Machine-learning estimates, not calculations

Task: estimate the estimated DFT-r2SCAN result for V(O)-mediated Br(O) diffusion in polar orthorhombic hafnium oxide (charge state +1).
Answer: migration barrier 2.77 eV

Q: What does ML-predicted DFT-HSE06 give for Ta on Zr's site next to interstitial K in monoclinic ZrO2 (P21/c)?
A: The complex binding energy (Ta(Zr)^{0} + K(i)^{-} -> (Ta(Zr)–K(i))^{-}, positive means attraction) is 0.32 eV.

Task: estimate the estimated DFT-HSE06 result for a P–Cl defect pair (P(Al)–Cl(i)) in theta-alumina.
Answer: complex binding energy (P(Al)^{0} + Cl(i)^{-} -> (P(Al)–Cl(i))^{-}, positive means attraction) 1.21 eV